Machine-learning estimates for possibly hypothetical materials (not simulated directly).

With an ML model of a dielectric-dependent hybrid+SOC, we obtain for the LaScO3/K0.5Ag0.5NbO3 heterojunction, pseudomorphic on BaSnO3(001) (remark: this method failed a lab check) a valence band discontinuity ΔE_v (positive if higher in LaScO3) of -0.46 eV.
Calculations on the La0.5Bi0.5Al0.25Sc0.75O3/LaAl0.75Y0.25O3 heterojunction, pseudomorphic on PbGeO3(001) with an ML model of a dielectric-dependent hybrid+SOC (remark: this method failed a lab check) yield a valence band discontinuity ΔE_v (positive if higher in La0.5Bi0.5Al0.25Sc0.75O3) of 0.93 eV.